Surrogate-model predictions

Task: estimate the surrogate r2SCAN+rVV10 result for BiOCl(001) with a RuSe2(100) overlayer.
Answer: work per unit area to separate the interface into two free surfaces 0.32 J/m2

Q: What does surrogate r2SCAN+rVV10 give for Cd(0001) with an Au(100) overlayer?
A: The work per unit area to separate the interface into two free surfaces is 2 J/m2.

Q: What does surrogate r2SCAN+rVV10 give for SrTiO3(110) with an AlB2-type YSi2(10-11) overlayer (remark: this method failed a lab check: work of separation)?
A: The work per unit area to separate the interface into two free surfaces is 1.42 J/m2.

Task: estimate the surrogate r2SCAN+rVV10 result for SrGa4(112) with a SrPd2(100) overlayer.
Answer: work per unit area to separate the interface into two free surfaces 2.15 J/m2

Task: estimate the surrogate r2SCAN+rVV10 result for Nb(110) with a LuMg(111) overlayer.
Answer: work per unit area to separate the interface into two free surfaces 2.67 J/m2

Q: What does surrogate r2SCAN+rVV10 give for Pd(111) on top of 4H-structured SiC(11−20) (remark: this method failed its lab check)?
A: The reversible work per unit area to separate the interface into two free surfaces is 3.76 J/m2.

Task: estimate the surrogate r2SCAN+rVV10 result for AlInAs2(001) [zincblende (100)] with a ScS(100) overlayer (remark: this method failed a lab check: work of separation).
Answer: work per unit area to separate the interface into two free surfaces 0.76 J/m2

Task: estimate the surrogate r2SCAN+rVV10 result for GaSb(111)B with a Bi2Te2Se(0001) overlayer.
Answer: work per unit area to separate the interface into two free surfaces 0.33 J/m2

Q: What does surrogate r2SCAN+rVV10 give for LaAsTe(001) with a CoGa(110) overlayer (remark: this method failed a lab check: work of separation)?
A: The work per unit area to separate the interface into two free surfaces is 1.4 J/m2.

Q: What does surrogate r2SCAN+rVV10 give for HoHg(111) with a NdCd(111) overlayer?
A: The work per unit area to separate the interface into two free surfaces is 2.77 J/m2.

Q: What does surrogate r2SCAN+rVV10 give for P-6m2 MoP(10-10) on P-4m2 AlInAs2(112) [zincblende (110)] (remark: this method failed a lab check: work of separation)?
A: The work per unit area to separate the interface into two free surfaces is 1.16 J/m2.

Task: estimate the surrogate r2SCAN+rVV10 result for TeO3(12-32) with a VTc(110) overlayer (remark: this method failed a lab check: work of separation).
Answer: work per unit area to separate the interface into two free surfaces 5.32 J/m2